Surrogate-model predictions

formula & space group & case & theory & result \\
\hline
monoclinic HfO2 & - & Nb on Hf's site next to Te on O's site & ML-predicted HSE06 & binding energy for Nb_Hf(-1) + Te_O(-1) → Nb_Hf–Te_O(-2) 0.88 eV \\
crystalline InGaZnO4, with Ga and Zn ordered in rows & - & nearest-neighbor pair of a Li atom occupying a Zn site and a Ge atom occupying a Zn site & surrogate HSE06 & binding energy, neutral complex from neutral partners 3.21 eV \\
wurtzite GaN & - & Be_i interstitial beside a Nb_Ga substitution & ML-predicted HSE06 & binding energy (positive if they attract) (Fermi level at the valence band's top) -1.62 eV \\
wurtzite AlN & - & N substituting for Al adjacent to the Si-on-N substitution & ML-HSE06 & binding energy for N_Al(-3) + Si_N(-1) → N_Al–Si_N(-4) 1.5 eV \\
α-quartz SiO2 & - & 1NN complex of the P_O substitutional defect with one Hf atom in place of a host Si atom & ML-predicted HSE06 & pair binding energy for a Fermi level at the valence band's top 3.23 eV \\
cubic diamond (C) & - & first-neighbour pair formed by interstitial C and the Cu interstitial & surrogate HSE06 & binding energy (positive if they attract) (Fermi level at the conduction band's bottom) 3.77 eV \\
4H-SiC & P63mc & nearest-neighbour pair of one B atom in place of a host C atom and one N atom in an interstitial position & ML-HSE06 & E_B (neutral) 2.21 eV \\